Output of a DFT surrogate for possibly hypothetical materials.

Calculations on Mg3Hf deposited on a-HfSiO4 with ML-r²SCAN (remark: a learned potential made the glass) yield an unrelaxed Wad of 1.41 J m-2.
With ML-r²SCAN, we obtain for Co3Os deposited on a-HfO2 (remark: a learned potential made the glass) an unrelaxed Wad of 2.17 J m-2.
Calculations on PuAgCsCl6 (space group P-1) with ML-r2SCAN+U+rVV10 yield an estimated electronic band gap of 0.78 eV.
Calculations on Tl(0001) bonded to HfO2(001) (tetragonal zirconia structure) with ML-r2SCAN+rVV10 with HSE06 band edges yield a Schottky barrier Φn of 1.26 eV.
With ML-r2SCAN+rVV10, we obtain for Pt(001) bonded to NbN(110) (rock salt type) (remark: this method failed a lab check) a work of separation (WoS) of 4.09 J m-2.
With ML-HSE06, we obtain for AlIn6As7 (space group P3m1) a clamped-ion dielectric permittivity ε(∞) of 10.6.
With ML-r2SCAN+rVV10, we obtain for amorphous As45Te31Se14Ge10 (remark: a learned potential made the glass) an E_form of 0.06 eV per atom.
With ML-r²SCAN, we obtain for Al4Ga2O9 (space group P-3c1) a heat of formation of -2.89 eV per atom.